In the case of DyB2Pt2C, the room-temperature ML-estimated elastic constant C33 is 472 GPa.